Estimates from a network trained on simulations for possibly hypothetical materials:

ML-r2SCAN+U gives LiNi2AtO6 in R3 an effective hole mass of 8 m_0. ML-HSE06 predicts that Ca3Zn2Sb4 in C2/m has an estimated energy band gap of 0.0 eV. ML-r2SCAN predicts that CaYCd3AsO8 in C2/c, #15 has a formation energy per atom of -2.1 eV per atom. ML-r2SCAN predicts that Bi and Zr on each other's sites in Zr13Re3Bi6P2 in P-1 (charge: 0) has an energy required to interchange two atoms on nearby lattice sites of 3.0 eV. ML-r2SCAN+rVV10 predicts that amorphous hafnium lanthanum zirconium oxynitride (Hf0.85La0.09Zr0.06O1.019N0.624) (remark: a learned potential made the glass) has an energy of formation from the elements of -2.9 eV per atom. ML-r2SCAN+rVV10 with HSE06 band edges gives rhombohedral GeTe (11-20)/rhombohedral RbLaO2 (10-14) a valence-band edge of GeTe above that of RbLaO2 of 1.7 eV. ML-HSE06 predicts that CsKH2O2 in Cmc21, #36 has an electronic dielectric constant of 2.4. ML-r2SCAN+rVV10 gives ML WSi2N4 supported on IrO2 (110) an unrelaxed work of adhesion of 0.5 J m⁻². ML-r2SCAN predicts that Na6MgZnCd4As6 in Imm2 has a r2SCAN-calculated ε_inf of 10. ML-r2SCAN with hybrid band edges predicts that the Dy0.9B0.1O1.5/Si interface (remark: a learned potential made the glass; this method failed a lab check; 4f levels left out) has a ΔEc (Dy0.9B0.1O1.5 relative to Si) of 1.7 eV. ML-r2SCAN+rVV10 gives a cubic Mo3Ge (100)/monoclinic Nb2O5 (111) stack (remark: this method failed a lab check) a work of separation per unit area of 2.0 J m⁻². ML-r2SCAN, quasi-harmonic to first order gives Fe8Ni7Pt intermetallic in Fd-3m, #227 a r²SCAN orientation-averaged coefficient of linear thermal expansion at 300 K of 11 10⁻⁶/K. ML-r2SCAN gives Al4GeS4 in Pa-3, #205 an average linear thermal expansivity at T = 300 K of 6 10⁻⁶/K. ML-r2SCAN+rVV10 predicts that ZrF4·3H2O(011) surface in P-1, #2 has an E_surf of 0.3 J m⁻². ML-r2SCAN+rVV10 with HSE06 band edges predicts that Co(0001) on Li3PO4(010) (lithiophosphate structure) has an electron barrier height of 4.3 eV. ML-r2SCAN+D3 gives amorphous Ge13Ga10Te77 (remark: a learned potential made the glass) an estimated band gap Eg excluding band-tail states of 0.9 eV. ML-r2SCAN+rVV10 predicts that Zr2Al2Sn2P4S17 in P-1 has an average electron effective mass of 2.7 m_0. ML-HSE06 gives CsGaUO2(PO4)2 in P-1 an electronic dielectric constant of 2.6. ML-r2SCAN+rVV10 gives a-HfZrAlOx (Hf:Zr:Al = 87:7:6) (remark: a learned potential made the glass) a density ρ of 9.0 g/cm^3. ML-HSE06 predicts that digallium tritelluride (Ga2Te3) in I-42d, #122 has an estimated energy band gap of 1.4 eV. ML-HSE06 gives NaBaPoBr in P1, #1 an estimated energy band gap of 2.7 eV. ML-r2SCAN predicts that La6HfGa9Cu3 in P4mm has a bulk modulus B of 67 GPa. ML-r2SCAN predicts that the (113) surface of Ca2ZnAsN in P4/mmm has a vacuum work function of 3.0 eV. ML-r2SCAN gives cesium osmium arsenide (CsOs2As2) in I4/mmm, #139 a plasma frequency ωp of 3.2 eV.